Compound; Space group; Theory; E_f [eV per atom]
Ga₄InSb₅; R3m; ML-r2SCAN+rVV10; -0.17